# A fitted model's guesses for possibly hypothetical materials (not first-principles results)

Pt3In/Si (100) metal-semiconductor junction by ML-r2SCAN with HSE06 band edges (remark: this method failed a lab check) => n-type barrier height 0.67 eV
Lu2O2(O2) (P-3m1, trigonal) by ML-DFT (r2SCAN) => electronic contribution to the dielectric constant 3.84